We used a machine-learned model to estimate what the named method would give for every value below; these are not calculations or measurements. Some random noise has been added.

Within ML-estimated HSE06 hybrid DFT, the attachment energy (one extra neutral interstitial joining a neutral cluster, positive if bound) for germanium (Ge) containing an interstitial molybdenum atom attached to the dopant-decorated vacancy Te3V comes to 1.6 eV.
Property: work of separation (relaxed, with the impurity staying on whichever surface gives the lower energy); system: the Ga(010)/Y2O3(110) (bixbyite structure) stack with a sheet density of 8.8e14 zirconium atoms per cm² between the layers (remark: this method failed a lab check: a work of adhesion's change between two substrates); ML-estimated r2SCAN+rVV10 value: about 1.8 J/m^2.
The ML-estimated HSE06 hybrid DFT number for the sequential binding energy (energy with which the preformed neutral cluster holds one further neutral interstitial) of one nickel atom in an interstitial position attached to a complex of one vacancy and three As on adjoining lattice sites in silicon-I is 2.38 eV.
The entry for an interstitial chlorine atom placed at the a-La2O3-on-Si(001) interface (remark: an idealized interface; a learned potential made the glass) records the ML-estimated r2SCAN meta-GGA dopant segregation energy (positive if the dopant prefers the semiconductor interior to every interface site) as -5.3 eV.
[ML-estimated HSE06 hybrid DFT] The complex binding energy for neutral defects (energy released on pairing) for the complex formed by an O self-interstitial and the Mo interstitial in HfSiO4 (#141) is 4.9 eV.
The ML-estimated r2SCAN meta-GGA result for the interfacial segregation energy (energy at the preferred interface site, taking the semiconductor interior as zero) of the Mo_i defect at the boundary between SiGe(110) and a film of Sc3Si5 (AlB2 type with ordered vacancies) (remark: an idealized interface) is -2.4 eV.
If you need the best-site segregation energy for an extra chromium atom between lattice sites located at the Ge(110)/TaSi2 boundary (remark: an idealized interface), ML-estimated r2SCAN meta-GGA gives -3.3 eV.
With the ML-estimated r2SCAN meta-GGA functional, the work of separation for the Ni(111)-on-ZrO2(001) (baddeleyite structure) interface carrying fluorine at 3/4 monolayer coverage (remark: not checked against measurements) works out to 1.35 J/m^2.
As for the vacancy-centred BiZn3V cluster in Si-I, the overall cluster binding energy (all species neutral, positive when more stable than the fully separated parts) with ML-estimated HSE06 hybrid DFT comes out at 7.7 eV.
The table lists the ML-estimated HSE06 hybrid DFT binding energy (positive if they attract) (between neutral defects) for Nᵢ-Se_{Si} in zincblende Si₀.₅Ge₀.₅ (F-43m, no. 216, ordered alloy) as about 1.0 eV.
Within the ML-estimated r2SCAN+rVV10 approximation, the work of separation (relaxed, with the impurity staying on whichever surface gives the lower energy) for Mo(110) deposited over hydrogen impurities at 1.4e15 cm⁻² on Hf-ended SrHfO3(101) (orthorhombic perovskite structure) (remark: this method failed a lab check: a work of adhesion's change between two substrates) takes the value 0.7 J/m^2.
Method: ML-estimated HSE06 hybrid DFT; property: association energy (isolated defects minus complex) for neutral pair from neutral constituents; structure: the Ag-vacancy pair (Ag_i–Vac_S) in 2H-moly disulfide; value: 2.30 eV.
Density functional theory with ML-estimated r2SCAN meta-GGA puts the interfacial work of separation (both surfaces relaxed, impurity retained by the one that binds it more strongly) for the Os(0001)/ZrO2-ended BaZrO3(001) (cubic perovskite structure) interface after the addition of an amount of nitrogen equivalent to 0.59 ML (remark: not checked against measurements) at 0.59 J/m^2.
Within ML-estimated r2SCAN meta-GGA, the segregation energy (energy change on moving the dopant from inside the semiconductor to its most stable interface site) for an interstitial hydrogen atom located at the Ge(110)/Ni2Ge boundary (remark: an idealized interface) comes to -1.4 eV.
In the case of an arsenic–nitrogen defect pair (As_S–N_i) in 2H-molybdenum(IV) sulfide, the E_bind for neutral pair from neutral constituents (> 0 is attractive) from ML-estimated HSE06 hybrid DFT is about 1.6 eV.
